Machine-learning estimates, not calculations

With estimated r2SCAN+rVV10, we obtain for tetragonal HfH2 (101) grown on hexagonal BaAg5 (10-10) a work of separation W_sep of 1.58 J/m2.

With estimated r2SCAN+rVV10, we obtain for rutile IrO2 (101) grown on hexagonal Mo2GaC (0001) a work of separation W_sep of 5.1 J/m2.

With estimated r2SCAN+rVV10, we obtain for monoclinic TaS3 (10-2) grown on cubic FeNi3 (110) a work of separation W_sep of 2.33 J/m2.

With estimated r2SCAN+rVV10, we obtain for cubic BP (110) grown on orthorhombic KAs (001) a work of separation W_sep of 0.5 J/m2.

Calculations on P63/mmc NbSe2(0001) on Fm-3m ThN(110) with estimated r2SCAN+rVV10 yield a work of separation W_sep of 2.24 J/m2.

With estimated r2SCAN+rVV10, we obtain for cubic RuAl (100) grown on tetragonal Rb2CaH4 (001) (remark: this method failed a lab check: work of separation) a work of separation W_sep of 1.33 J/m2.

With estimated r2SCAN+rVV10, we obtain for tetragonal TaO2 (100) grown on cubic FeRh (110) a work of separation W_sep of 1.44 J/m2.

Calculations on C40 NbGe2 (10-10) grown on cubic AlAs (110) with estimated r2SCAN+rVV10 (remark: this method failed a lab check: work of separation) yield a work of separation W_sep of 1.44 J/m2.